These notes report only estimates from a machine-learned model of what the named methods would give, not calculations or measurements. Some random noise has been added.

When Ge on the Si sublattice adjacent to the Zr interstitial in silicon is treated with ML-estimated HSE06, the neutral-pair binding energy is 0.1 eV.
The entry for the Ta(110)/Al-ended 211 MAX-type Ti2AlN(0001) junction incorporating 5.2 atoms of Si per square nanometre (remark: this method has passed no lab check, and failed one on pairs that react) records the ML-estimated r2SCAN+rVV10 work of separation after relaxation as 2.9 J/m².
The predicted segregation energy (dopant energy at the best interface site minus that inside the semiconductor) for substitutional Sn on the Si site where TiPt3 meets Si(111) (remark: an idealized interface), using ML-estimated r2SCAN, is about -0.14 eV.
Within the ML-estimated HSE06 approximation, the pairing energy (isolated neutral defects minus neutral pair, positive if bound) for the Li_i defect with Sb on the C sublattice as its nearest neighbour in C (Fd-3m) takes the value 0.3 eV.
Using ML-estimated r2SCAN, we find that the dopant segregation energy (best interface site relative to the semiconductor interior, negative if the interface is preferred) for a single W interstitial at an interface site in the PtAl2/Ge(001) stack (remark: an idealized interface) is -3.4 eV.
With exchange and correlation described by ML-estimated r2SCAN+rVV10, the relaxed work of adhesion for the Au(111)/Ta-ended Ta2N(10-11) (ε-Fe2N structure) interface after the addition of Cl at an areal density of 12.7 nm^-2 (remark: this method has passed no lab check, and failed one on pairs that react) is 0.3 J/m2.
When In(101) on Ta-ended Ta2N(0001) (ε-Fe2N structure) with 12.4 atoms of F per square nanometre where the two meet (remark: not checked against measurements) is treated with ML-estimated r2SCAN, the relaxed work of separation (impurity left on the energetically preferred surface) is about 0.3 J/m².
Question: For an interface between PdGe (MnP type) and Ge(111) containing the Pt_i defect (remark: an idealized interface), what is the segregation energy in ML-estimated r2SCAN? Answer: about -2.19 eV.
Our ML-estimated r2SCAN estimate of the segregation energy (minimum dopant energy over interface sites minus its energy within the semiconductor) for Te at a site normally held by Si at the plane of contact between Y (hcp) and Si(110) (remark: an idealized interface) is -2.23 eV.
For a system consisting of Fe at a site normally held by Ge directly beside W at an interstitial site in germanium, the ML-estimated HSE06 pair dissociation energy (energy needed to split the neutral pair into isolated neutral defects) is 3.0 eV.
We report the ML-estimated HSE06 neutral binding energy (referenced to the two isolated neutral defects, positive if pairing is favoured) for Hf at an interstitial site and W at a site normally held by Si in adjacent positions in the Si (Fd-3m) lattice as about 2.09 eV.
The ML-estimated HSE06 functional places the incremental interstitial binding energy for a vacancy with three Se on neighbouring lattice sites in germanium with interstitial Cu attached (remark: all defects neutral) at 2.00 eV.
